{"formula": "strontium hafnate–LaGaₓSc₁₋ₓO₃ (x = 0.25) heterointerface, (001) orientation, at the in-plane lattice constant of Ba₀.₅Pb₀.₅Hf₀.₅Ti₀.₅O₃", "xc": "an ML model of a dielectric-dependent hybrid + SOC", "remark": "this method failed a lab check", "electron barrier from the first layer into the second [eV]": 0.44}